Approximate values: calculated results with some random noise added.

The short answer is that the approximate hybrid DFT (HSE06) site-energy difference ΔE (Al₀.₅Ga₀.₅As interior − GaAs interior) for the Al₀.₅Ga₀.₅As/GaAs(001) heterojunction with an interfacial F interstitial (1.56×10¹⁴ cm⁻²) is -0.84 eV.
The approximate DFT (r2SCAN) result for the E(impurity in Si₀.₇₅Ge₀.₂₅) − E(impurity in Si) of interfacial H_i in Si₀.₇₅Ge₀.₂₅/Si(110) (1.19×10¹⁴ cm⁻²) (remark: the alloy is an ordered stand-in) is 0.08 eV.
For the E(impurity in Si₀.₅Ge₀.₅) − E(impurity in Si) of an interfacial P_Ge or P_Si defect in the Si₀.₅Ge₀.₅/Si(001) heterostructure (1.69×10¹⁴ cm⁻²) (remark: the alloy is an ordered stand-in), approximate hybrid DFT (HSE06) yields about 0.2 eV.
For the E(impurity in Ge) − E(impurity in Si) for F in an interfacial interstitial site of the Ge-on-Si(111) heterostructure (1.95×10¹⁴ cm⁻²) (remark: another sort of site lies lower), the approximate hybrid DFT (HSE06) value is about 0.07 eV.
The approximate DFT (r2SCAN) value of the E(impurity in Si₀.₇₅Ge₀.₂₅) − E(impurity in Si) for interfacial Li_i in Si₀.₇₅Ge₀.₂₅/Si(110) (1.19×10¹⁴ cm⁻²) (remark: the alloy is an ordered stand-in) is -0.2 eV.
With approximate hybrid DFT (HSE06), the dopant energy in bulk Ge relative to bulk Si₀.₂₅Ge₀.₇₅ for Sn substituting for Ge or Si at the interface of Ge grown on Si₀.₂₅Ge₀.₇₅(001) (1.59×10¹⁴ cm⁻²) (remark: the alloy is an ordered stand-in) is about 0.0 eV.
For Bi incorporated on the N sublattice at the AlN-on-GaN(0001) interface (2.85×10¹⁴ cm⁻²), approximate hybrid DFT (HSE06) gives the site-energy difference ΔE (AlN interior − GaN interior) as about 1.9 eV.
What does approximate hybrid DFT (HSE06) give for the E(impurity in Si₀.₇₅Ge₀.₂₅) − E(impurity in Si) of an interfacial Te_Ge or Te_Si defect in the Si₀.₇₅Ge₀.₂₅/Si(110) heterostructure (1.19×10¹⁴ cm⁻²) (remark: the alloy is an ordered stand-in)? about -0.2 eV.
Density functional theory with approximate hybrid DFT (HSE06) puts the E(impurity in Si₀.₅Ge₀.₅) − E(impurity in Si) for an interfacial Mg_Ge or Mg_Si defect in the Si₀.₅Ge₀.₅/Si(001) heterostructure (1.69×10¹⁴ cm⁻²) (remark: the alloy is an ordered stand-in) at about -0.5 eV.
